Surrogate-model predictions

Compound, Symmetry, System, Method, Result
2H-MoS2, P63/mmc, O on the S site paired with a Cl_i interstitial, ML-estimated HSE06, binding energy associated with O_S(0) + Cl_i(0) → O_S–Cl_i(0) 0.61 eV
diamond cubic Si, Fd-3m, interstitial Cr next to interstitial Li, ML-estimated HSE06, binding energy associated with Cr_i(0) + Li_i(+1) → Cr_i–Li_i(+1) 0.34 eV